Task: estimate the ML-r2SCAN result for a (110)-oriented surface of cubic Mn2RuGa.
Answer: work function 4.54 eV

Q: What does ML-r2SCAN+rVV10 give for the P4/nmm TmOI (001)/Pm-3m KMgF3 (110) interface (remark: this method failed a lab check)?
A: The work of separation is 0.20 J/m².

Q: What does ML-r2SCAN give for Al2SiO5 in P2_1/c (remark: without LO-TO splitting)?
A: The highest zone-center phonon frequency is 1115 cm⁻¹.

Task: estimate the ML-r2SCAN result for the interface between largely disordered La3Ru and Al2O3 (remark: a learned potential made the glass).
Answer: unrelaxed work of separation 3.56 J/m²

Q: What does ML-HSE06 with spin-orbit coupling where it matters, averaged at 300 K, over all directions give for TeCaSbP in Cc?
A: The mean hole mass in HSE06 is 0.310 mₑ.

Task: estimate the ML-r2SCAN+U and HSE06 result for Ra2FeMoO6 in P2/m.
Answer: electronic permittivity 5.33

Task: estimate the ML-r2SCAN result for the (100) surface of Zr2CoGe in P21/m.
Answer: adsorption energy of H by r2SCAN -0.95 eV

Q: What does ML-r2SCAN give for CsB5O8 in Pnma?
A: The hole mass is 9.0 m_e.

Q: What does ML-r2SCAN give for Sr2In3Sn4 in C2/m?
A: The bulk modulus is 38.0 GPa.

Q: What does ML-r2SCAN+rVV10 give for Co (0001)/monolayer WSi2N4?
A: The unrelaxed work of separation is 0.47 J/m².

Task: estimate the ML-HSE06 result for a H interstitial in Si in Fd-3m (remark: further charges may be stable).
Answer: transition level above valence band (+1/0) 0.78 eV

Task: estimate the ML-r2SCAN with hybrid band edges result for a GaN channel with a Nd0.5Be0.5O1.5Sm0.17 dielectric (remark: a learned potential made the glass; this method failed a lab check; 4f levels left out).
Answer: electron barrier 1.73 eV

Task: estimate the ML-r2SCAN with HSE06's shift result for amorphous Mg32Ga28Al22As18 oxide (remark: a learned potential made the glass; this method failed a lab check).
Answer: estimated Tauc gap 4.16 eV

Q: What does ML-r2SCAN+rVV10 give for Ta (100)/monolayer WSSe (S side down)?
A: The unrelaxed work of separation is 2.42 J/m².

Q: What does ML-r2SCAN+U give for Ba4NiTi2O10 in Cmce (remark: without LO-TO splitting)?
A: The highest zone-center phonon frequency is 810 cm⁻¹.

Task: estimate the ML-r2SCAN result for In2ZnRuO6 in P2_1/c (remark: without LO-TO splitting).
Answer: highest zone-center phonon frequency 670 cm⁻¹

Task: estimate the ML-HSE06 result for Al2SiSe in I-42d.
Answer: formation energy -0.35 eV per atom

Task: estimate the ML-HSE06 result for a (21-34)-oriented surface of Nd6MoO12 in R-3 (from the bulk band edges) (remark: 4f levels left out).
Answer: ionization potential 5.95 eV

Q: What does ML-r2SCAN give for a (10-11)-oriented surface of TlCoS2 in P-3m1?
A: The work function is 4.56 eV.

Q: What does ML-HSE06 give for In on Cd's site in Cd2ZnSe3 in Imm2 (remark: further charges may be stable)?
A: The transition level above valence band (+1/0) is 1.71 eV.

Task: estimate the ML-r2SCAN+rVV10 result for amorphous Zr–Si–Hf–O (18.3 at.% Zr, 11 at.% Si, 4 at.% Hf and 66.7 at.% O) (remark: a learned potential made the glass).
Answer: formation energy -3.42 eV/atom

Q: What does ML-HSE06 give for a (010)-oriented surface of Na5Ag3S4 in Pccm (from the bulk band edges)?
A: The ionization potential is 4.74 eV.

Q: What does ML-HSE06 give for Ca2ZnSe3 in Cc?
A: The estimated band gap is 3.31 eV.

Q: What does ML-r2SCAN with HSE06's shift give for amorphous TiGeAsS (atomic ratio Ti:Ge:As:S = 19:52:12:17) (remark: a learned potential made the glass; this method failed a lab check)?
A: The estimated Tauc gap is 1.12 eV.